Machine-learning estimates, not calculations

| Crystal | Functional | Remark | Separation work [J/m^2] |
|---|---|---|---|
| Ir2Si(001)/SiC2N4(110) junction | estimated r²SCAN+rVV10 | this method failed a lab check: work of separation | 0.66 |
| actinium(111)/indium phosphide (111)B junction | estimated r²SCAN+rVV10 | this method failed a lab check: work of separation | 2.42 |
| CuAl(10-1)/barium hydride (001) junction | estimated r²SCAN+rVV10 | this method failed a lab check: work of separation | 1.2 |
| Pnma Pt3Ge2(001) on P2/c YTaO4(11-1) | estimated r²SCAN+rVV10 | this method failed a lab check: work of separation | 0.5 |